ML-r2SCAN+rVV10 gives amorphous silicon aluminum titanium boron oxynitride (Si0.64Al0.13Ti0.13B0.1O0.53N0.903) (remark: a learned potential made the glass) a density of 2.95 g/cm³.

ML-r2SCAN+rVV10 with HSE06 band edges predicts that NdSe(100) (Fm-3m) on Zr2N2S(10-10) (P63/mmc) (remark: this method failed a lab check; 4f levels left out) has an electron barrier of -0.06 eV.